Machine-learning estimates, not calculations

ML-predicted r2SCAN+rVV10 gives monoclinic La2Si2O7(011) grown on tetragonal CaO2(001) a work of separation of 0.5 J/m². ML-predicted r2SCAN+rVV10 gives cubic BAs(100) grown on tetragonal KAlF4(001) a work of separation of 0.1 J/m². ML-predicted r2SCAN+rVV10 predicts that cubic Pb(110) grown on monoclinic BiVO4(010) (remark: this method failed a lab check: work of separation) has a work of separation of 0.6 J/m². ML-predicted r2SCAN+rVV10 predicts that hexagonal YGa2(0001) grown on trigonal PtSe2(0001) has a work of separation of 2 J/m². ML-predicted r2SCAN+rVV10 predicts that Fm-3m Cu(111) on R-3m Sr3V2O8(0001) (remark: this method failed a lab check: work of separation) has a work of separation of 0.6 J/m². ML-predicted r2SCAN+rVV10 predicts that cubic TmIn3(111) grown on cubic FeRh(111) has a work of separation of 3 J/m². ML-predicted r2SCAN+rVV10 gives a Sr(001) coating on ZrSiO4(100) (zircon type) (remark: this method failed a lab check: a work of adhesion's change between two substrates) a work of separation of 1 J/m². ML-predicted r2SCAN+rVV10 predicts that cubic Pd13Te3(111) grown on tetragonal WSi2(110) has a work of separation of 3.6 J/m².